C2H4N4O (P21/c) / ML-r²SCAN / optical dielectric constant calculated with r2SCAN: 2.72
monoclinic Sr₂InTaO₆ (P2₁/c) / ML-r²SCAN / optical dielectric constant calculated with r2SCAN: 4.09
HfMgAgAuO4 (Cc) / ML-r²SCAN / high-frequency dielectric constant: 5.56
monoclinic Tl₃YSb₂Se₆ (C2/m) / ML-r2SCAN and r2SCAN+rVV10 / high-frequency dielectric constant: 14.0